{"compound": "La2Si2O7(011) (P2_1/c) contacted by Al(111) (Fm-3m)", "method": "ML-r2SCAN+rVV10 with HSE06 band edges", "remark": "this method failed a lab check", "electron barrier [eV]": 3.3}
{"compound": "Pnma NiSi(001) on I222 Ag2BaSnS4(001)", "method": "ML-r2SCAN+rVV10 with HSE06 band edges", "remark": "this method failed a lab check", "electron barrier [eV]": 0.9}
{"compound": "La2Sn2O7(100) (Fd-3m) contacted by TaN(10-11) (P-62m)", "method": "ML-r2SCAN+rVV10 with HSE06 band edges", "remark": "this method failed a lab check", "electron barrier [eV]": 0.6}
{"compound": "ZrO2(111) (Fm-3m) contacted by ScNi2(110) (Fd-3m)", "method": "ML-r2SCAN+rVV10 with HSE06 band edges", "remark": "this method failed a lab check", "electron barrier [eV]": 1.0}
{"compound": "Pnma Ni2Si(001) on P-3m1 BaMg2Bi2(0001)", "method": "ML-r2SCAN+rVV10 with HSE06 band edges", "remark": "this method failed a lab check", "electron barrier [eV]": 0.5}
{"compound": "SiO2(001) (P4_12_12) contacted by WC(10-10) (P-6m2)", "method": "ML-r2SCAN+rVV10 with HSE06 band edges", "remark": "this method failed a lab check", "electron barrier [eV]": 3.6}
{"compound": "Ge2ON2(110) (Cmc2_1) contacted by CoGa(111) (Pm-3m)", "method": "ML-r2SCAN+rVV10 with HSE06 band edges", "remark": "this method failed a lab check", "electron barrier [eV]": 1.8}
{"compound": "P63/mmc MnSb(10-10) on P63mc BeO(10-10)", "method": "ML-r2SCAN+rVV10 with HSE06 band edges", "remark": "this method failed a lab check", "electron barrier [eV]": 5.4}
{"compound": "RuP2(101) (Pnnm) contacted by Co2Si(100) (Pnma)", "method": "ML-r2SCAN+rVV10 with HSE06 band edges", "remark": "this method failed a lab check", "electron barrier [eV]": 0.5}
{"compound": "Fm-3m Au(111) on Fm-3m Na2S(110)", "method": "ML-r2SCAN+rVV10 with HSE06 band edges", "remark": "this method failed a lab check", "electron barrier [eV]": 1.4}
{"compound": "AlP(110) (F-43m) contacted by Nb3Al2C(110) (P4_132)", "method": "ML-r2SCAN+rVV10 with HSE06 band edges", "remark": "this method failed a lab check", "electron barrier [eV]": 0.7}
{"compound": "I41md TaP(001) on P213 RuSi(100)", "method": "ML-r2SCAN+rVV10 with HSE06 band edges", "remark": "this method failed a lab check", "electron barrier [eV]": 0.4}
{"compound": "AlN(11-20) (P6_3mc) contacted by Nb2AlC(0001) (P6_3/mmc)", "method": "ML-r2SCAN+rVV10 with HSE06 band edges", "remark": "this method failed a lab check", "electron barrier [eV]": 2.3}
{"compound": "Cmcm TiSi2(010) on I4/mmm Ba2HfS4(001)", "method": "ML-r2SCAN+rVV10 with HSE06 band edges", "remark": "this method failed a lab check", "electron barrier [eV]": -0.7}
{"compound": "MoS2(0001) (P6_3/mmc) contacted by NiSb2(101) (Pnnm)", "method": "ML-r2SCAN+rVV10 with HSE06 band edges", "remark": "this method failed a lab check", "electron barrier [eV]": 0.6}
{"compound": "WO3(001) (P4/nmm) contacted by V3B4(001) (Immm)", "method": "ML-r2SCAN+rVV10 with HSE06 band edges", "remark": "this method failed a lab check", "electron barrier [eV]": -0.9}
{"compound": "La2Si2O7(001) (P2_1/c) contacted by NiS(02-21) (R3m)", "method": "ML-r2SCAN+rVV10 with HSE06 band edges", "remark": "this method failed a lab check", "electron barrier [eV]": 4.0}
{"compound": "MgNb2O6(010) (Pbcn) contacted by Mo2GaC(0001) (P6_3/mmc), lattice match 2", "method": "ML-r2SCAN+rVV10 with HSE06 band edges", "remark": "this method failed a lab check", "electron barrier [eV]": 1.1}
{"compound": "CdF2(110) (Fm-3m) contacted by Cr(111) (Im-3m)", "method": "ML-r2SCAN+rVV10 with HSE06 band edges", "remark": "this method failed a lab check", "electron barrier [eV]": 0.1}
{"compound": "B6O(0001) (R-3m) contacted by NdSe(100) (Fm-3m)", "method": "ML-r2SCAN+rVV10 with HSE06 band edges", "remark": "this method failed a lab check; 4f levels left out", "electron barrier [eV]": 0.5}
{"compound": "P63/mmc Co(0001) on Fm-3m KF(100)", "method": "ML-r2SCAN+rVV10 with HSE06 band edges", "remark": "this method failed a lab check", "electron barrier [eV]": 3.6}
{"compound": "Ba2ZnSb2(010) (Ibam) contacted by Ti(10-10) (P6_3/mmc)", "method": "ML-r2SCAN+rVV10 with HSE06 band edges", "remark": "this method failed a lab check", "electron barrier [eV]": 0.1}
{"compound": "La3TaO7(001) (Cmcm) contacted by Ta2Si(112) (I4/mcm)", "method": "ML-r2SCAN+rVV10 with HSE06 band edges", "remark": "this method failed a lab check", "electron barrier [eV]": 1.3}
{"compound": "KLaTe2(10-14) (R-3m) contacted by Ta3Al2C(100) (P4_132)", "method": "ML-r2SCAN+rVV10 with HSE06 band edges", "remark": "this method failed a lab check", "electron barrier [eV]": 0.5}